crystal; space group; theory; effective mass of electrons [m_e]
Ca12PbSe16Sr3; P1; ML-r²SCAN+rVV10; 0.62
InN6Pa3; Cmc2_1; ML-DFT (r2SCAN); 4.2
NbAsO4; P21/c; ML-DFT (r2SCAN); 1.60
Rb2SnTe2; I4/mmm; ML-DFT (r2SCAN); 0.39
Cl10CoLa6; P-1; ML-r²SCAN+rVV10; 11.2
As7Br4Cl4K5; R-3m; ML-r²SCAN+rVV10; 0.40
RbLa2Cl7; C2/m; ML-r²SCAN+rVV10; 21.3
CsO3RbTe; P-3m1; ML-DFT (r2SCAN); 1.46
C10H32CoN6O16S2; P-1; ML-r²SCAN+U+rVV10; 29
AgAu31S16; R-3m; ML-DFT (r2SCAN); 0.46
Cl6CrFrPu; C2; ML-r²SCAN+U+rVV10; 21.5
Ba3MgNp2O9; C2; ML-r²SCAN+U; 24.6
SbICl4; C2/c; ML-r²SCAN+rVV10; 1.29
CsF6NpRb2; C2/m; ML-DFT (r2SCAN); 0.52
La2O7SSc2Sr2; Cmmm; ML-DFT (r2SCAN); 0.97
Br6InSnTl; P312; ML-r²SCAN+rVV10; 0.82